{"compound": "In2TeO2(103)", "space_group": "I4_1md", "method": "ML-r2SCAN", "E_vac − E_VBM [eV]": 5.42}
{"compound": "LaY4In5", "space_group": "P4/mmm", "method": "ML-r2SCAN", "plasma frequency ωp [eV]": 3.24}
{"compound": "DyIr6B4", "space_group": "P6/mmm", "method": "ML-r2SCAN", "bulk modulus B0 [GPa]": 275}
{"compound": "Al3Sc(111) on ZrO2(100) (polar orthorhombic hafnia structure)", "method": "ML-r2SCAN+rVV10", "remark": "this method failed a lab check", "interfacial work of separation [J/m2]": 1.48}
{"compound": "Tm2O2(O2)", "space_group": "C2/m", "method": "ML-r2SCAN", "electron band mass [m_0]": 1.70}
{"compound": "BaCa11C24", "space_group": "Pm", "method": "ML-r2SCAN", "formation energy from the elements [eV atom⁻¹]": -0.10}
{"compound": "Zr8AlGa3P4", "space_group": "P6_3/mmc", "method": "ML-r2SCAN+rVV10", "bulk modulus B0 [GPa]": 124}
{"compound": "Mg14NbBi(21-30)", "space_group": "P-6m2", "method": "ML-PBEsol", "specific surface energy [J/m2]": 0.73}
{"compound": "Ca4TeSe3", "space_group": "P2/c", "method": "ML-r2SCAN+rVV10", "remark": "without LO-TO splitting", "highest phonon wavenumber at q = 0 (without LO–TO splitting) [cm^-1]": 235}
{"compound": "orthorhombic scandium monosilicide (111)/grossite calcium dialuminate (110)", "method": "ML-r2SCAN+rVV10", "remark": "this method failed a lab check", "interfacial work of separation [J/m2]": 1.58}
{"compound": "Ru3Mn electrode on alumina, interfacial oxygen 4.5 nm⁻²", "method": "ML-r2SCAN", "remark": "a learned potential made the glass", "work per unit area to separate the interface without relaxation [J/m2]": 1.69}
{"compound": "Rb3NaPbO4", "space_group": "P21/c", "system": "Na migration by the vacancy mechanism, charge: 3, path: the easiest", "method": "ML-r2SCAN on a learned potential's paths", "migration energy barrier [eV]": 1.05}
{"compound": "interface of gallium phosphide with In0.9375Ga0.0625As on a (001) Al0.625Ga0.375P substrate", "method": "ML-HSE06 with spin–orbit coupling", "remark": "this method failed a lab check", "CBO (second layer − the first layer) [eV]": -0.87}
{"compound": "TiMo2S4", "space_group": "C2/m", "method": "ML-r2SCAN+rVV10", "remark": "without LO-TO splitting", "highest phonon wavenumber at q = 0 (without LO–TO splitting) [cm^-1]": 411}
{"compound": "BaSr3Ge8O20", "space_group": "Pm", "method": "ML-r2SCAN", "electron band mass [m_0]": 0.43}
{"compound": "NaTlHg7", "space_group": "P6/mmm", "method": "ML-r2SCAN", "plasma frequency ωp [eV]": 5.15}
{"compound": "In10Sn5Ge2", "space_group": "Cmmm", "system": "(111) surface", "method": "ML-r2SCAN", "work function Φ [eV]": 4.05}
{"compound": "Si0.375Ge0.625/Si0.46875Ge0.53125 on Si0.25Ge0.75(001)", "method": "ML-HSE06 with spin–orbit coupling", "remark": "this method failed a lab check", "VBO (first layer − the second layer) [eV]": 0.05}
{"compound": "Bi-II", "system": "dilute Sc solute", "method": "ML-r2SCAN+rVV10", "solution energy relative to the elemental solute [eV]": -0.58}
{"compound": "amorphous Sb28Ge6Te42S24", "method": "ML-r2SCAN+rVV10", "remark": "a learned potential made the glass", "density [g cm⁻³]": 5.12}
{"compound": "Cs3In(OH)6", "space_group": "R-3c", "method": "ML-r2SCAN", "electron band mass [m_0]": 0.41}
{"compound": "a-Si32.2Ba4.8O50.4N12.6", "method": "ML-r2SCAN+rVV10", "remark": "a learned potential made the glass", "elastic modulus [GPa]": 80}
{"compound": "Fr2RaP2O6", "space_group": "R-3m", "system": "Ra-on-P antisite defect, growth conditions most conducive to defect formation", "method": "ML-r2SCAN with HSE06 band edges", "remark": "further charges may be stable", "energy of defect formation with the Fermi level at the gap centre [eV]": 4.00}
{"compound": "interface between ScRe2 and 4H-SiC(000-1)", "method": "ML-r2SCAN with HSE06 band edges", "remark": "this method failed a lab check", "Schottky barrier Φn [eV]": 1.07}
{"compound": "LiTa6O6", "space_group": "P4/mmm", "method": "ML-r2SCAN", "predicted bandgap [eV]": 0.00}
{"compound": "a-(Al0.68Ga0.26Y0.06)2O3", "method": "ML-HSE06", "remark": "a learned potential made the glass", "predicted bandgap energy with band tails included [eV]": 4.85}
{"compound": "Fe3Si on GaN(000-1)", "method": "ML-r2SCAN with HSE06 band edges", "remark": "this method failed a lab check", "Schottky barrier Φn [eV]": 0.50}
{"compound": "interface of In0.4375Ga0.5625Sb with Al0.5625Ga0.4375Sb on a (001) In0.125Al0.875Sb substrate", "method": "ML-HSE06 with spin–orbit coupling", "remark": "this method failed a lab check", "VBO (first layer − the second layer) [eV]": 0.29}
{"compound": "NaInI4O12 in bilayer form", "method": "ML-r2SCAN+rVV10", "remark": "this method failed a lab check", "work of adhesion [J/m2]": 0.756}
{"compound": "a-Se-Sb-Zn (38 at.% Sb and 17 at.% Zn, balance Se)", "method": "ML-r2SCAN+rVV10", "remark": "a learned potential made the glass", "elastic modulus [GPa]": 28.4}
{"compound": "interface between Re2P and silicon(111), with S segregation", "method": "ML-r2SCAN", "interfacial energy [J/m2]": 0.88}
{"compound": "amorphous SiO2/HfO2 with an oxide layer of 50% Ca and 50% Te", "method": "ML-r2SCAN", "remark": "a learned potential made the glass; this method failed a lab check; the HfO2 is largely crystalline", "Vth shift [V]": -0.746}